In place of calculations or measurements, all entries below give a machine-learned model's estimate of what the named method would yield. Some random noise has been added.

This section concerns Bi on Ti's site next to Si on O's site in anatase TiO2 (I41/amd), whose binding energy (positive if they attract) (between neutral defects) in ML-HSE06 hybrid DFT is 3.0 eV.
For a system consisting of K(110) on TiSi(001) with 9.9 atoms of silicon per square nanometre where the two meet (remark: not checked against measurements), the ML-r2SCAN meta-GGA relaxed work of separation (impurity left on the energetically preferred surface) is 0.92 J m⁻².
The segregation energy (negative when the best interface site is more stable than a site inside the semiconductor) obtained with ML-r2SCAN meta-GGA for tin occupying one Si site at the interface of Ta₀.₇Ga₀.₃O₂.₂ on Si(100) (remark: an idealized interface; a learned potential made the glass) is -0.5 eV.
In ML-r2SCAN meta-GGA, the solute segregation energy (energy with the dopant at its preferred interface site less that with it in the semiconductor) associated with substitutional tellurium sitting between the Hf₃Si₂ film and the Si(111) surface (remark: an idealized interface) is about -1.7 eV.
The ML-r2SCAN meta-GGA value of the interfacial dopant segregation energy for a single cobalt interstitial sitting between the TiPt₈ film and the Si(110) surface (remark: an idealized interface) is -1.89 eV.
For the complex formed by a substitutional Te impurity and a substitutional Au impurity (TeC–AuC) in C (Fd-3m, cubic), the binding energy (positive if they attract) (between neutral defects) expected from ML-HSE06 hybrid DFT is about 2.0 eV.
Applied to an extra scandium atom between lattice sites where PrYO₃ meets Ge(100) (remark: an idealized interface; a learned potential made the glass), ML-r2SCAN meta-GGA gives the minimum segregation energy (interface minus semiconductor interior, at the most favourable site) as -3.68 eV.
The value we adopt for the ML-r2SCAN+rVV10 work of separation (relaxed, with the impurity staying on whichever surface gives the lower energy) of NiAl(110) on N-terminated ε-TaN-structured TaN(112̄1) with 2.9 atoms/nm² of sulfur between them (remark: this method has passed no lab check, and failed one on pairs that react) is 1.31 J m⁻².
According to ML-HSE06 hybrid DFT, the binding energy (positive if they attract) (between neutral defects) for Ni on B's site next to interstitial Sc in BN (F-43m) equals 4.55 eV.
The ML-HSE06 hybrid DFT value of the association energy for neutral pair from neutral constituents (positive means attraction) for a Sc–La defect pair (Scᵢ–La_{Ge}) in zinc-blende Si₀.₅Ge₀.₅ (ordered alloy) is about 2.9 eV.
When Yb₃Ge₅ on Ge(111) with antimony on a host lattice site at the interface (remark: an idealized interface) is treated with ML-r2SCAN meta-GGA, the minimum segregation energy (interface minus semiconductor interior, at the most favourable site) is -1.02 eV.
ML-r2SCAN+rVV10 separation energy per unit area (after relaxation, impurity kept on the side that minimizes the energy) for the NiAl(110)/ZrSi(111) interface after the addition of chlorine at an areal density of 13.0 nm^-2 (remark: this method has passed no lab check, and failed one on pairs that react): 1.4 J m⁻².
